Estimates for ideal, clean interfaces

Q: What does ML-predicted r²SCAN+rVV10 give for ZnSnSb2(100) grown on AlGaAs2(001) [zincblende (100)]?
A: The work of separation is 0.69 J/m².

Task: estimate the ML-predicted r²SCAN+rVV10 result for Dy(10-11) grown on Re(10-10).
Answer: work of separation 3.92 J/m²

Q: What does ML-predicted r²SCAN+rVV10 give for Hf(0001) grown on Ca2AsI(10-14) (remark: this method failed a lab check: work of separation)?
A: The work of separation is 1.23 J/m².

Task: estimate the ML-predicted r²SCAN+rVV10 result for Ce(001) in contact with CaMoO4(001) (remark: this method failed a lab check: a work of adhesion's change between two substrates).
Answer: work of separation 2.15 J/m²